Rough figures, taken from calculations and perturbed at random

crystal; space group; system; method; remark; result
BN; F-43m; Mg replacing B paired with C replacing B; approximate HSE06; -; transition level below conduction band (+1/0) 5.48 eV
4H-CSi; -; Ga replacing Si paired with Be replacing Si; approximate HSE06; -; transition level below conduction band (0/-1) 2.82 eV
diamond cubic Si; Fd-3m; Au on Si's site next to Ga on Si's site; approximate HSE06; at or just beyond a band edge in HSE06; transition level below conduction band (+2/+1) 1.32 eV
2H-S2W; P63/mmc; O replacing S paired with Cl replacing S; approximate HSE06; at or just beyond a band edge in HSE06; transition level below conduction band (0/-1) 0.43 eV
molybdenite (MoS2); P63/mmc; missing Mo atom paired with O replacing S; approximate HSE06; -; transition level below conduction band (0/-1) 1.07 eV
AlN; -; missing Al atom paired with Y replacing Al; approximate HSE06; Y_Al–v_Al can rearrange into a lower defect; transition level below conduction band (0/-1) 4.01 eV
hexagonal La2O3; P-3m1; Ge replacing La paired with F replacing O; approximate HSE06; -; transition level below conduction band (+2/0) 1.94 eV
beta-Ga2O3; -; Li interstitial paired with Zn replacing Ga; approximate HSE06; -; transition level below conduction band (+2/+1) 3.78 eV
β-N4Si3; P63/m; missing N atom paired with Al replacing Si; approximate HSE06; -; transition level below conduction band (-1/-2) 1.98 eV
zircon-type HfO4Si; -; P replacing Si paired with F replacing O; approximate HSE06; "some electrons of F_O–P_Si(-6) may be the host's own; F_O–P_Si(-6) may not be converged; the host may rearrange around F_O–P_Si(-6)"; transition level below conduction band (-4/-6) 0.09 eV